Estimated by a model fitted to DFT

* MgO (Fm-3m), Zn on Mg's site next to interstitial Cu: ML-predicted HSE06 E_bind (isolated defects minus complex) for (Zn_Mg-Cu_i)× formed from Zn_Mg× + Cu_i× 0.83 eV
* rhombohedral perovskite LaAlO3, Li substituting for Al complexed with Mn substituting for Al (Li_Al–Mn_Al): ML-predicted HSE06 (remark: shallow levels aren't counted) transition level ε(−/2−) measured down from the CBM 3.19 eV
* 2H-AlN, aluminum divacancy (V_Al–V_Al): ML-HSE06 (remark: shallow levels aren't counted) transition level ε(3−/4−) measured from the VBM 3.29 eV
* 2H-MoS2, In substituting for Mo complexed with Fe at an interstitial site (In_Mo–Fe_i): ML-predicted HSE06 E_bind (isolated defects minus complex) for (In_Mo-Fe_i)× formed from In_Mo′ + Fe_i• 1.51 eV
* wurtzite GaN (P63mc), C on N's site next to interstitial O: ML-HSE06 E_bind (isolated defects minus complex) for (C_N-O_i)•••• formed from C_N••• + O_i• 2.76 eV
* zinc-blende ZnSe, F substituting for Se complexed with O at an interstitial site (F_Se–O_i): estimated HSE06 E_bind (isolated defects minus complex) for Fermi energy at the valence band edge 0.57 eV
* monoclinic HfO2 (P21/c), Lu on Hf's site next to interstitial O: ML-predicted HSE06 E_bind (isolated defects minus complex) for (Lu_Hf-O_i)× formed from Lu_Hf′ + O_i• 0.61 eV
* zinc-blende GaP (F-43m), interstitial Pd diffusion, q = 0: ML-predicted HSE06 migration barrier 0.39 eV
* InGaZnO4 (P2/m), Hf substituting for In complexed with Mg substituting for In (Hf_In–Mg_In), alloy with ordered site occupancy: estimated HSE06 (remark: shallow levels aren't counted) transition level ε(+/0) measured from the VBM 0.17 eV
* wurtzite ZnO (P63mc), Br on O's site next to Sr on Zn's site: surrogate HSE06 E_bind (isolated defects minus complex) for (Br_O-Sr_Zn)• formed from Br_O• + Sr_Zn× -0.08 eV
* SiC (F-43m), W migration by the interstitial mechanism, 3C, charge 0: ML-estimated r²SCAN migration barrier 2.05 eV
* monoclinic ZrO2 (P21/c), Si on Zr's site next to interstitial Cl: ML-predicted HSE06 (remark: shallow levels aren't counted) transition level ε(3+/2+) measured from the VBM 0.42 eV